Surrogate-model predictions

ML-r²SCAN+rVV10 run on Pm-3m VIr3(100) on Fd-3m Si(100) (remark: this method failed a lab check: work of separation) finished: work of interfacial separation = 5.85 J/m²
ML-r²SCAN+rVV10 run on Cmcm ZrSi(001) on C2/c GdNbO4(110) (remark: this method failed a lab check: work of separation) finished: work of interfacial separation = 1.41 J/m²
ML-r²SCAN+rVV10 run on rock-salt ThP(100)/rock-salt NaH(100) interface (remark: this method failed a lab check: work of separation) finished: work of interfacial separation = 0.51 J/m²
ML-r²SCAN+rVV10 run on cubic LaCd(111)/CaCu5-type ThIr5(0001) interface finished: work of interfacial separation = 5.03 J/m²
ML-r²SCAN+rVV10 run on R-3m Sb(0001) on R-3m RbSmO2(0001) (remark: this method failed a lab check: work of separation) finished: work of interfacial separation = 0.27 J/m²
ML-r²SCAN+rVV10 run on rhombohedral La4Ti3O12(0001)/α-BiNbO4(010) interface finished: work of interfacial separation = 1.01 J/m²
ML-r²SCAN+rVV10 run on rhombohedral KLaTe2(01-12)/orthorhombic SrCaSi(001) interface finished: work of interfacial separation = 0.7 J/m²
ML-r²SCAN+rVV10 run on Pt(001)/MoO2(010) (remark: this method has passed no lab check, and failed one on pairs that react) finished: work of separation (WoS) = 1.62 J/m²